Estimated by a model fitted to DFT

We ran ML-DFT-HSE06 on an As_O-Y_Hf pair in monoclinic hafnium dioxide [No. 14] and found that its binding energy Eb for As_O^- + Y_Hf^- ⇌ (As_O-Y_Hf)^2- (energy cost of separating the pair) is -0.21 eV.